Machine-learning estimates, not calculations

| compound | method | remark | result |
|---|---|---|---|
| Pm3̄m PrMg(100)/P3̄m1 Co₂AlSi₂(011̄1) | ML-predicted r2SCAN+rVV10 | - | ideal work of separation (W_sep) 2.86 J/m² |
| Pbcn AlTaO₄(010)/P6₃/m LaBr₃(112̄0) | ML-predicted r2SCAN+rVV10 | - | ideal work of separation (W_sep) 0.3 J/m² |
| P63/mmc ZrNi3(0001) on R-3m RbLaSe2(0001) | ML-predicted r2SCAN+rVV10 | this method failed a lab check: work of separation | ideal work of separation (W_sep) 0.35 J/m² |
| I4₁/amd ZrSiO₄(100)/Pm3̄m CsBr(110) | ML-predicted r2SCAN+rVV10 | - | ideal work of separation (W_sep) 0.68 J/m² |
| P3̄m1 PdTe₂(0001)/Fm3̄m Na₂O(111) | ML-predicted r2SCAN+rVV10 | this method failed a lab check: work of separation | ideal work of separation (W_sep) 0.49 J/m² |
| Fm-3m Ni(110) on Pbca ZnAs(100) | ML-predicted r2SCAN+rVV10 | this method failed a lab check: work of separation | ideal work of separation (W_sep) 2.9 J/m² |
| Im3̄m V(100)/I4₁/amd Mo₂N(101) | ML-predicted r2SCAN+rVV10 | - | ideal work of separation (W_sep) 5.1 J/m² |
| P4/mmm CoPt(101)/Pnma YScO₃(100) | ML-predicted r2SCAN+rVV10 | this method failed a lab check: work of separation | ideal work of separation (W_sep) 1.38 J/m² |
| Fd3̄m Si(111)/I4/mmm Ca₄Bi₂O(001) | ML-predicted r2SCAN+rVV10 | - | ideal work of separation (W_sep) 1.2 J/m² |
| Fm3̄m LuN(100)/F4̄3m CuBr(110) | ML-predicted r2SCAN+rVV10 | - | ideal work of separation (W_sep) 0.94 J/m² |
| Ce(111)/tetragonal zirconia-type ZrO₂(001) stack | ML-predicted r2SCAN+rVV10 | this method failed a lab check: a work of adhesion's change between two substrates | separation work 1.96 J/m² |
| La(001)/B-terminated MgB₂(101̄4) stack | ML-predicted r2SCAN+rVV10 | this method has passed no lab check, and failed one on pairs that react | separation work 2.65 J/m² |
| P4/mmm Ba2Nb5O9(001) on P63/mmc WSe2(0001) | ML-predicted r2SCAN+rVV10 | this method failed a lab check: work of separation | ideal work of separation (W_sep) 0.91 J/m² |
| I4₁md TaAs(101)/P2₁/m NbSe₃(001) | ML-predicted r2SCAN+rVV10 | - | ideal work of separation (W_sep) 1.39 J/m² |
| Fm3̄m CaO(100)/Pm3̄m LaAlO₃(100) | ML-predicted r2SCAN+rVV10 | - | ideal work of separation (W_sep) 1.21 J/m² |
| Im3̄m W(110)/Pnma SrZnO₂(100) | ML-predicted r2SCAN+rVV10 | this method failed a lab check: work of separation | ideal work of separation (W_sep) 1.75 J/m² |